Machine-learning estimates (not first-principles results):

triclinic MgFePMo₃O₁₄ in P1
functional: ML-r2SCAN+U, with HSE06's ε∞
ε(0): 9.2

monoclinic TeSe₂₂S in C2
functional: ML-r2SCAN+rVV10
direction-averaged phonon thermal conductivity of the isotopically pure crystal at 300 K from the Boltzmann transport equation with r2SCAN: 0.86 W/(m·K)